Properties predicted by machine learning for materials that may not exist (not simulated directly)

## Sc2FeCo2Cu2P9S18 in P-1
ML-HSE06 results
estimated band gap: 1.9 eV

## melt-quenched amorphous P16.1Si9.8Al5.7O68.4
ML-r2SCAN with HSE06's shift results
remark: a learned potential made the glass; this method failed a lab check
estimated Tauc gap: 7.6 eV